Predictions of a model fitted to DFT for real and hypothetical materials.

Task: estimate the ML-r2SCAN result for a PdPt31Se32(0 1 0) slab (No. 71).
Answer: surface energy per unit area 0.88 J/m^2

Task: estimate the ML-r2SCAN+rVV10 result for the (110) surface of MgAl2GeN4 (Pmn21).
Answer: valence band maximum below the vacuum level 5.24 eV

Q: What does ML-HSE06 with spin–orbit coupling give for In0.5625Ga0.4375As/InP on GaAs(110) (remark: this method failed a lab check)?
A: The conduction band offset E_c(second layer) − E_c(first layer) is 0.22 eV.

Task: estimate the ML-r2SCAN result for NdAsS3 (No. 11).
Answer: m_e* 0.49 m_e

Q: What does ML-r2SCAN give for a Mg2Ti2Al23Ge3Rh4(1 0 3) slab (No. 123)?
A: The work function Φ is 4.19 eV.

Q: What does ML-r2SCAN give for In in Al at 800 K?
A: The ΔG_seg at grain boundaries is -0.50 eV.

Q: What does ML-r2SCAN give for La2Ni2Ga (C2/c)?
A: The B_0 is 73 GPa.

Task: estimate the ML-r2SCAN result for K4Rb4MoWS10 (No. 4).
Answer: modulus of rigidity 7.4 GPa

Q: What does ML-HSE06 give for AgErS2 (No. 166)?
A: The clamped-ion dielectric permittivity ε(∞) is 5.80.

Q: What does ML-r2SCAN+rVV10 give for a-Ag9As45Ni28Sb18 (remark: a learned potential made the glass)?
A: The mass per unit volume is 6.66 g/cc.

Q: What does ML-r2SCAN give for the interface between crystalline PtZn and amorphous alumina, with 7 O/nm² at the interface (remark: a learned potential made the glass)?
A: The unrelaxed W_sep is 2.84 J/m^2.

Q: What does ML-r2SCAN+U+rVV10 give for a Sr2CaTeO6(1 1 2) slab (No. 87)?
A: The valence band maximum below the vacuum level is 5.87 eV.

Q: What does ML-r2SCAN+rVV10 give for a lead(111) coating on Mo-terminated molybdenum monocarbide (0001) (tungsten carbide structure) (remark: this method failed a lab check)?
A: The work of separation W_sep is 2.41 J/m^2.

Task: estimate the ML-r2SCAN+rVV10 result for Sr2La5Bi5Sb5 (No. 139).
Answer: plasma frequency 3.86 eV

Q: What does ML-r2SCAN give for CsTbS4 (No. 125)?
A: The direction-averaged phonon thermal conductivity of the isotopically pure crystal at 300 K from the Boltzmann transport equation with r2SCAN is 2.43 W/(m K).

Q: What does ML-r2SCAN give for Co5GeSi2 (No. 140)?
A: The plasma frequency is 2.96 eV.